Properties predicted by machine learning for possibly hypothetical materials

ML-r²SCAN with hybrid band edges predicts that the interface between Si0.8Ga0.2O1.9 and monolayer WSe2 (remark: a learned potential made the glass; this method failed a lab check) has a conduction band offset (barrier for electrons) of 1.34 eV.